crystal  symmetry  method  result
Na<sub>2</sub>Ge<sub>3</sub>P<sub>3</sub>  P1  ML-r²SCAN+rVV10 and r²SCAN  E<sub>bind</sub> of the hole polaron 22 meV
Pd-Ru-Au compound Pd<sub>2</sub>RuAu<sub>6</sub>  C2/m  ML-r2SCAN  imaginary dielectric function ε<sub>2</sub> (interband only) at 3 eV 11
Ba<sub>3</sub>Mn<sub>2</sub>O<sub>7</sub> (barium manganese oxide)  Cmmm  ML-r²SCAN+rVV10 and r²SCAN  band center of the strongest IR absorption 284 1/cm
La<sub>6</sub>Y<sub>9</sub>Te<sub>3</sub>P<sub>10</sub>Se<sub>2</sub>  P6<sub>3</sub>/mmc  ML-r²SCAN+rVV10  elastic modulus (E) 125 GPa
C<sub>20</sub>H<sub>23</sub>N<sub>3</sub>O<sub>7</sub>  P-1  ML-r²SCAN+rVV10 shifted to the HSE06 gap  ideal solar cell efficiency η (thickness L = 0.5 μm, direct absorption) 2 %
ZrSi<sub>2</sub>C  Pmmn  ML-r2SCAN  cohesive energy (E<sub>coh</sub>) 6.0 eV atom⁻¹
Nd-Ni-Mo compound Nd<sub>2</sub>NiMo<sub>4</sub>  Ibam  ML-r2SCAN  C<sub>33</sub> 200 GPa
Zr<sub>2</sub>P (zirconium phosphide)  I4/mmm  ML-r2SCAN  lowest-energy plasmon 18 eV